Properties predicted by machine learning for possibly hypothetical materials.

## LaV3O9 (space group C2221), (110) surface, from the bulk band edges
ML-HSE results
ionization energy: 9.38 eV

## InP(100)/PdH interface
ML-r2SCAN with HSE06 band edges results
remark: this method failed a lab check
electron Schottky barrier: 0.36 eV

## Y2HfRh4Al(100) surface (space group I4/mmm)
ML-RPBE results
DFT (RPBE) adsorption energy for N*: -0.98 eV

## SnS2(0001)/cubic ZrO2(111) heterostructure
ML-r2SCAN+rVV10 with HSE06 band edges results
valence band lineup (SnS2 measured from ZrO2): 0.28 eV

## SrH2P2O7 (space group C2/c), interstitial O
ML-r2SCAN with HSE06 band edges results
remark: further charges may be stable
charge-state transition level (0/-) referenced to the VBM: 2.96 eV

## Hf3ZnSnP10H16O7 (space group Pc)
ML-HSE results
estimated E_gap: 2.78 eV

## AlGaAs2(001)/TiB2 interface
ML-r²SCAN results
interfacial energy σ: 2.24 J/m^2

## Ag4OsAu4 (space group I4/mmm)
ML-r²SCAN results
estimated E_gap: 0.00 eV

## Sr12Mg4HfAs3Se10 (space group R3m), neutral Se vacancy, under selenium-rich conditions
ML-r2SCAN+rVV10 results
ΔEf: 5.11 eV

## K5ErMo4O16 (space group C2/c)
ML-HSE06 with spin-orbit coupling where it matters, over all directions results
conduction-band effective mass: 5.3 m_0

## Ni9Ge (space group Cmmm)
ML-r²SCAN results
shear modulus of elasticity: 94 GPa

## Nb (space group Im-3m), dilute Mo solute
ML-r²SCAN results
solution enthalpy referenced to the pure solute element: -0.27 eV

## Y3HfZr2Nb3O18 (space group P-31c), evaluated at temperature T = 300 K
ML-r²SCAN results
isotopically pure lattice thermal conductivity: 2.65 W/(m K)

## Cu3AgS2O6 (space group I4mm)
ML-r²SCAN results
mh: 2.61 m_0

## monolayer MoSSe (S side down) on Ga(010)
ML-r2SCAN+rVV10 with HSE06 band edges results
remark: this method failed a lab check
electron Schottky barrier: 0.42 eV

## CaSr2MnSe4 (space group C2/c)
ML-HSE results
optical permittivity ε_opt: 4.98

## MgS0.625Se0.375–Al0.75Ga0.25As0.625Sb0.375 heterointerface on a (001) GaAs substrate
ML-HSE06 + SOC results
remark: this method failed a lab check
conduction band lineup (Al0.75Ga0.25As0.625Sb0.375 measured from MgS0.625Se0.375): -0.08 eV

## ScRhO3 (space group Pnma)
ML-r²SCAN results
mh: 2.33 m_0

## melt-quenched amorphous HfO2-La2O3-ZrO2 (16.5 mol% ZrO2 and 9.9 mol% La2O3, balance HfO2)
ML-r2SCAN+rVV10 results
remark: a learned potential made the glass
tensile modulus: 130 GPa

## film of crystalline La3W on HfO2
ML-r²SCAN results
remark: a learned potential made the glass; this method failed a lab check
effective work function (EWF): 3.33 eV

## SnRh7 (space group Pmm2)
ML-GGA-PBEsol results
ρ(300 K): 24.9 uOhm cm

## Zn4Ga2Te5(001) surface (space group I4_1/amd)
ML-r2SCAN+rVV10 results
surface energy: 0.45 J/m^2

## Sr2Ca4IrOs2C6 (space group P31m)
ML-r²SCAN results
shear modulus of elasticity: 27.9 GPa

## film of PtGe2(010) on Li2PdO2(011)
ML-r2SCAN+rVV10 with HSE06 band edges results
remark: this method failed a lab check
electron Schottky barrier: 1.05 eV